Machine-learning estimates, not calculations

compound & theory & remark & work of separation W_sep [J m-2] \\
\hline
Pa-3 PdAs2(100) on Fm-3m ScSb(100) & surrogate r²SCAN+rVV10 & - & 1.33 \\
hexagonal tungsten diboride (0001) on a pyrite-type palladium diantimonide (111) substrate & surrogate r²SCAN+rVV10 & - & 3.17 \\
orthorhombic ZrPtGe (001) on a hexagonal YCu5 (0001) substrate & surrogate r²SCAN+rVV10 & - & 3.33 \\
trigonal tellurium (10-10) on an orthorhombic zinc orthostannate (010) [spinel (110)] substrate & surrogate r²SCAN+rVV10 & - & 0.73 \\
Cmcm TiSi2(010) on Pm-3m YPt3(100) & surrogate r²SCAN+rVV10 & - & 4.69 \\
hexagonal CaAgAs (10-10) on a trigonal SrZn2As2 (0001) substrate & surrogate r²SCAN+rVV10 & - & 1.47 \\
trigonal germanium dioxide (10-10) on a tetragonal lithium cyanamide (101) substrate & surrogate r²SCAN+rVV10 & - & 1.69 \\
P21/m TaSe3(001) on Fm-3m Pb(110) & surrogate r²SCAN+rVV10 & - & 0.72 \\
cubic titanium carbide (100) on a tetragonal molybdenum disilicide (110) substrate & surrogate r²SCAN+rVV10 & - & 2.84 \\
hexagonal nickel arsenide (10-11) on a cubic ZrRu (100) substrate & surrogate r²SCAN+rVV10 & - & 3.84 \\
P4/mmm CuAu(110) on P212121 GeF2(011) & surrogate r²SCAN+rVV10 & this method failed a lab check: work of separation & 0.52 \\
marcasite-type copper diselenide (101) on a cubic TiW (100) [bcc (100)] substrate & surrogate r²SCAN+rVV10 & - & 4.62 \\
hexagonal PtSn (10-10) on a tetragonal bismuth oxychloride (001) substrate & surrogate r²SCAN+rVV10 & this method failed a lab check: work of separation & 0.31 \\
α-Ti3SiC2 (10-12) on a rhombohedral copper gallium oxide (01-12) substrate & surrogate r²SCAN+rVV10 & this method failed a lab check: work of separation & 2.15 \\
hexagonal BaAg5 (11-21) on a hexagonal magnesium (10-10) substrate & surrogate r²SCAN+rVV10 & - & 1.48 \\
Pm-3m VRh3(111) on P-3m1 CaO2H2(0001) & surrogate r²SCAN+rVV10 & this method failed a lab check: work of separation & 0.75 \\